Machine-learning estimates, not calculations

the Ir(111)/LaInO3(010) interface was studied in ML-predicted r2SCAN+rVV10 (remark: this method failed a lab check: a work of adhesion's change between two substrates), where its ideal work of separation equals 2 J/m2.
Nb(110)/RuGa2(111) was studied in ML-predicted r2SCAN+rVV10 (remark: this method failed a lab check: work of separation), where its ideal work of separation equals 3.3 J/m2.
Within ML-predicted r2SCAN+rVV10, TbMg(111)/VRh3(110) is found to have an ideal work of separation of 4.1 J/m2.
SrRuO3(010)/HfSi(001) was studied in ML-predicted r2SCAN+rVV10, where its ideal work of separation equals 3.2 J/m2.
Within ML-predicted r2SCAN+rVV10, AlB2(10-11)/Y2BiO2(001) is found to have an ideal work of separation of 2.3 J/m2.
V3Si(111)/Bi3Se4(0001) was studied in ML-predicted r2SCAN+rVV10, where its ideal work of separation equals 3.2 J/m2.
Within ML-predicted r2SCAN+rVV10, Ta5B6(010)/Ag2GeS3(110) (remark: this method failed a lab check: work of separation) is found to have an ideal work of separation of 3.1 J/m2.
Within ML-predicted r2SCAN+rVV10, Ag(110)/CaZrO3(001) (remark: this method failed a lab check: work of separation) is found to have an ideal work of separation of 0.9 J/m2.
Within ML-predicted r2SCAN+rVV10, the Ag(001)/Sc2Si2O7(110) interface (remark: this method failed a lab check: a work of adhesion's change between two substrates) is found to have an ideal work of separation of 0.6 J/m2.
Sn(110)/Sm2O2Te(101) was studied in ML-predicted r2SCAN+rVV10 (remark: this method failed a lab check: work of separation), where its ideal work of separation equals 0.8 J/m2.
Ag(110)/Mg3Sb2(0001) was studied in ML-predicted r2SCAN+rVV10 (remark: this method failed a lab check: work of separation), where its ideal work of separation equals 1.5 J/m2.
PtGe2(110)/Ge(100) was studied in ML-predicted r2SCAN+rVV10 (remark: this method failed a lab check: work of separation), where its ideal work of separation equals 1.7 J/m2.
Within ML-predicted r2SCAN+rVV10, TaN(10-10) (P-62m)/Tl2PtCl6(111) (remark: this method failed a lab check: work of separation) is found to have an ideal work of separation of 2 J/m2.
Within ML-predicted r2SCAN+rVV10, I4/mcm CuAl2(110) on P4/mmm NbIr(101) is found to have an ideal work of separation of 4 J/m2.
Within ML-predicted r2SCAN+rVV10, CdF2(110)/CuAlS2(110) is found to have an ideal work of separation of 1.5 J/m2.
Imm2 Cu2SnTe3(101) on Imm2 Cu2GeTe3(101) was studied in ML-predicted r2SCAN+rVV10, where its ideal work of separation equals 0.8 J/m2.
Within ML-predicted r2SCAN+rVV10, F-43m AlP(111)B on Fm-3m CaF2(111) is found to have an ideal work of separation of 0.7 J/m2.
Al(111)/TiSi2(010) (Cmcm) was studied in ML-predicted r2SCAN+rVV10, where its ideal work of separation equals 2.9 J/m2.
Lu2WO6(100)/ZnSnF6(01-12) was studied in ML-predicted r2SCAN+rVV10, where its ideal work of separation equals 1.1 J/m2.
bcc W(100)/RbI(110) was studied in ML-predicted r2SCAN+rVV10 (remark: this method failed a lab check: work of separation), where its ideal work of separation equals 0.7 J/m2.
Cs2PtCl6(110)/GaAs(110) was studied in ML-predicted r2SCAN+rVV10, where its ideal work of separation equals 0.3 J/m2.
Within ML-predicted r2SCAN+rVV10, hexagonal Co(10-10)/NaNO3(11-20) (remark: this method failed a lab check: work of separation) is found to have an ideal work of separation of 0.7 J/m2.
Fm-3m Al(111) on P63mc CuI(0001)B was studied in ML-predicted r2SCAN+rVV10 (remark: this method failed a lab check: work of separation), where its ideal work of separation equals 0.3 J/m2.
YSi(001)/CoGe(110) was studied in ML-predicted r2SCAN+rVV10, where its ideal work of separation equals 2.7 J/m2.
Within ML-predicted r2SCAN+rVV10, NbAs(001)/hexagonal Co(0001) is found to have an ideal work of separation of 4.3 J/m2.
GaS(0001)/K2S(111) was studied in ML-predicted r2SCAN+rVV10, where its ideal work of separation equals 0.2 J/m2.
Within ML-predicted r2SCAN+rVV10, CaPtF6(01-12)/Sr3V2O8(0001) is found to have an ideal work of separation of 0.5 J/m2.
Within ML-predicted r2SCAN+rVV10, V(110)/NaNO3(10-11) (remark: this method failed a lab check: work of separation) is found to have an ideal work of separation of 0.8 J/m2.
TiTc(100)/PtGeSe(100) was studied in ML-predicted r2SCAN+rVV10 (remark: this method failed a lab check: work of separation), where its ideal work of separation equals 3.2 J/m2.
Within ML-predicted r2SCAN+rVV10, Ti5Si3(10-10)/Hf(10-10) is found to have an ideal work of separation of 3.8 J/m2.
Within ML-predicted r2SCAN+rVV10, AgScO2(11-20)/MgH2(100) is found to have an ideal work of separation of 1.1 J/m2.
Within ML-predicted r2SCAN+rVV10, TaC(100)/TiB(101) is found to have an ideal work of separation of 3.5 J/m2.